Surrogate-model predictions

Formula	Theory	Ideal work of separation (W_sep) [J m-2]
α-W(100) deposited on NbTe4(100)	surrogate r2SCAN+rVV10	2.6
PbSe(111) deposited on Bi2O2Se(101)	surrogate r2SCAN+rVV10	0.4